A fitted model's guesses for materials that may not exist (not calculations)

Calculations on RbGaThBr6 (P-31c) with ML-r2SCAN+rVV10 yield an incompressibility of 13.6 GPa.

With ML-r2SCAN+rVV10, we obtain for VGa₂Al (I4/mmm) an incompressibility of 130 GPa.

Calculations on Cu16CoMo7O32 (P1) with ML-r²SCAN yield an incompressibility of 43.6 GPa.

With ML-r²SCAN, we obtain for Sc₆PdSe₂O₃ (C2/m) an incompressibility of 117 GPa.